Machine-learning estimates, not calculations

| Formula | Case | Theory | Remark | Thermodynamic +1/0 level above the valence band [eV] |
|---|---|---|---|---|
| baddeleyite-type HfO2 | K on Hf's site next to Lu on Hf's site | ML-predicted HSE06 | shallow levels aren't counted | 0.5 |